In0.3125Al0.6875P/GaAs0.375P0.625 on GaAs(001) was studied in ML-HSE06 + SOC (remark: this method failed a lab check), where its CBO (GaAs0.375P0.625 relative to In0.3125Al0.6875P) equals 0.22 eV.